compound	space group	case	method	remark	result
hexagonal MgAu2O3	No. 182	-	ML-r²SCAN	-	shear modulus 45 GPa
S8H7FO3	C2	-	ML-r2SCAN+rVV10	-	formation energy -0.6 eV/atom
orthorhombic BaYAgSe3	No. 63	Mg substituting for Y	ML-HSE	further charges may be stable	transition level above valence band (0/-1) 0.1 eV
amorphous Zn79Cu21 oxide	-	-	ML-r²SCAN	a learned potential made the glass	static dielectric constant 13
hexagonal Be3P2 (beryllium phosphide)	No. 186	P vacancy (V_P) diffusion, ion charge: 2, path: the easiest	ML-r2SCAN on a learned potential's paths	-	migration barrier 1.7 eV
orthorhombic Pr2Ni7P4(010) surface	No. 31	-	ML-r²SCAN	-	surface energy 1.5 J/m2
Y(0001)/ML α-In2Se3 (octahedral In down) contact	-	-	ML-r2SCAN+rVV10	-	unrelaxed work of separation 6.1 J/m²
PtGa2SiS6	P-1	-	an ML model of an optimally tuned hybrid with spin-orbit coupling	-	estimated band gap 2.4 eV